Estimated by a model fitted to DFT

Crystal & Symmetry & System & Theory & Remark & Result \\
\hline
monoclinic HfO2 & P21/c & Se_O-V_Hf complex & ML-HSE06 & shallow levels aren't counted & transition level above valence band (+2/0) 2.42 eV \\
θ-Al2O3 & - & Sn_Al-V_Al pair & ML-HSE06 & shallow levels aren't counted & transition level above valence band (0/-1) 1.38 eV \\